Neural-network predictions for known or invented materials (not first-principles results)

| Compound | Method | Remark | Work of separation W_sep [J/m2] |
|---|---|---|---|
| Cu6Sn5(110) (C2/c)/AuSn4(001) (Ccce) | ML-r²SCAN+rVV10 | this method failed a lab check | 1.50 |
| Pt(100) (Fm-3m)/SrGd2O4(001) (Pnma) | ML-r²SCAN+rVV10 | this method failed a lab check | 1.69 |
| CoGa3(001) (P42/mnm)/Zn2SnO4(001) (Imma) [spinel (100)] | ML-r²SCAN+rVV10 | this method failed a lab check | 1.96 |
| Fm-3m SrS(100) on Pm-3m BaSnO3(110), fit 2 | ML-r²SCAN+rVV10 | this method failed a lab check | 0.67 |
| IrF3(0001) (R-3c)/NaInSe2(10-14) (R-3m) | ML-r²SCAN+rVV10 | this method failed a lab check | 1.74 |
| I4/mcm Pt3Ge(211) on Fdd2 PdF4(010) | ML-r²SCAN+rVV10 | this method failed a lab check | 2.38 |
| SrHCl(001) (P4/nmm)/Mg2Sn(111) (Fm-3m) | ML-r²SCAN+rVV10 | this method failed a lab check | 0.34 |
| Ag(100) (Fm-3m)/Ti6Ge5(010) (Ibam) | ML-r²SCAN+rVV10 | this method failed a lab check | 2.16 |
| BN(110) (F-43m)/HoMg(110) (Pm-3m) | ML-r²SCAN+rVV10 | this method failed a lab check | 2.14 |
| TaNi2(001) (I4/mmm)/YSi(001) (Cmcm) | ML-r²SCAN+rVV10 | this method failed a lab check | 3.38 |
| TaN(10-10) (P-6m2)/ZnAl2Te4(100) (I-4) | ML-r²SCAN+rVV10 | this method failed a lab check | 0.15 |
| InAs(110) (F-43m)/AlGaN2(010) (Pmc21) [wurtzite (10-10)] | ML-r²SCAN+rVV10 | this method failed a lab check | 1.14 |